Estimates for ideal, clean interfaces

hexagonal GaS(0001) with a GaSe(0001) (P6<sub>3</sub>/mmc) overlayer / ML-estimated r²SCAN+rVV10 / W<sub>sep</sub>: 0.29 J/m2
orthorhombic InSbS<sub>3</sub>(001) with a cubic Ir(111) overlayer / ML-estimated r²SCAN+rVV10 (remark: this method failed a lab check: work of separation) / W<sub>sep</sub>: 1.74 J/m2
tetragonal Ta<sub>2</sub>Ni(110) with a TaN(11-20) (P-6m2) overlayer / ML-estimated r²SCAN+rVV10 / W<sub>sep</sub>: 4.82 J/m2
tetragonal Ba<sub>3</sub>In<sub>2</sub>O<sub>6</sub>(001) with a spinel ZnRh<sub>2</sub>O<sub>4</sub>(100) overlayer / ML-estimated r²SCAN+rVV10 / W<sub>sep</sub>: 1.83 J/m2
ruthenium (0001)/Ag2BaSnSe4 (001) junction / ML-estimated r²SCAN+rVV10 (remark: this method failed a lab check: work of separation) / W<sub>sep</sub>: 2.14 J/m2
thallium hexachloroplatinate (111)/tin diselenide (0001) junction / ML-estimated r²SCAN+rVV10 / W<sub>sep</sub>: 0.26 J/m2
hexagonal LaSeF(10-14) with a cubic SrMg(100) overlayer / ML-estimated r²SCAN+rVV10 (remark: this method failed a lab check: work of separation) / W<sub>sep</sub>: 1.28 J/m2
pyrochlore La<sub>2</sub>Sn<sub>2</sub>O<sub>7</sub>(100) with a tetragonal NbAs(001) overlayer / ML-estimated r²SCAN+rVV10 (remark: this method failed a lab check: work of separation) / W<sub>sep</sub>: 3.25 J/m2
orthorhombic BaCl<sub>2</sub>(100) with a β-Mo<sub>2</sub>N(001) overlayer / ML-estimated r²SCAN+rVV10 (remark: this method failed a lab check: work of separation) / W<sub>sep</sub>: 0.63 J/m2
cubic BaSe(100) with a β′-TaRu(110) overlayer / ML-estimated r²SCAN+rVV10 (remark: this method failed a lab check: work of separation) / W<sub>sep</sub>: 1.18 J/m2
orthorhombic Pd<sub>2</sub>B(010) with a tetragonal WSi<sub>2</sub>(110) overlayer / ML-estimated r²SCAN+rVV10 / W<sub>sep</sub>: 3 J/m2
rhombohedral AlF<sub>3</sub>(10-11) with a hexagonal WC(11-20) overlayer / ML-estimated r²SCAN+rVV10 (remark: this method failed a lab check: work of separation) / W<sub>sep</sub>: 1.06 J/m2